compound	method	remark	E-modulus [GPa]
melt-quenched amorphous Sn$_{5}$Ge$_{25}$Se$_{70}$	ML-r2SCAN+rVV10	a learned potential made the glass	14.8
melt-quenched amorphous 40.1Al$_{2}$O$_{3}$·38GeO$_{2}$·16.1MgO·5.8Ga$_{2}$O$_{3}$	ML-r2SCAN+rVV10	a learned potential made the glass	125
melt-quenched amorphous 63.2SnO$_{2}$·17Ga$_{2}$O$_{3}$·19.9ZnO	ML-r2SCAN+rVV10	a learned potential made the glass	125
melt-quenched amorphous Si$_{85}$C$_{12}$H$_{3}$ (ρ = 2.336 g/cm³)	ML-r2SCAN+rVV10	a learned potential made the glass	126
melt-quenched amorphous Si$_{11}$B$_{7}$C$_{74}$H$_{8}$ (ρ = 3.048 g/cm³)	ML-r2SCAN+rVV10	a learned potential made the glass	488
melt-quenched amorphous 65.3Y$_{2}$O$_{3}$·34.7SiO$_{2}$	ML-r2SCAN+rVV10	a learned potential made the glass	107
melt-quenched amorphous Al$_{0.51}$Si$_{0.28}$Ca$_{0.21}$O$_{0.614}$N$_{0.614}$	ML-r2SCAN+rVV10	a learned potential made the glass	150
melt-quenched amorphous 63CaO·30BaO·7ZrO$_{2}$	ML-r2SCAN+rVV10	a learned potential made the glass	55
amorphous Al62Ge22Ga16 oxide	ML-r2SCAN+rVV10	a learned potential made the glass	134
melt-quenched amorphous In$_{22}$Te$_{13}$S$_{65}$	ML-r2SCAN+rVV10	a learned potential made the glass	26.1
melt-quenched amorphous 64.5SiO$_{2}$·28CaO·7.5Al$_{2}$O$_{3}$	ML-r2SCAN+rVV10	a learned potential made the glass	72
melt-quenched amorphous 78ZrO$_{2}$·22SiO$_{2}$	ML-r2SCAN+rVV10	a learned potential made the glass	121
a-W$_{67}$Ni$_{26}$Al$_{7}$	ML-DFT (r2SCAN)	a learned potential made the glass; the modulus is about 15% above a fully relaxed glass's	202
melt-quenched amorphous 93Al$_{2}$O$_{3}$·7La$_{2}$O$_{3}$	ML-r2SCAN+rVV10	a learned potential made the glass	146
a-Zr$_{66}$Ti$_{29}$W$_{5}$	ML-DFT (r2SCAN)	a learned potential made the glass; the modulus is about 15% above a fully relaxed glass's	69
melt-quenched amorphous 96HfO$_{2}$·4MgO	ML-r2SCAN+rVV10	a learned potential made the glass	152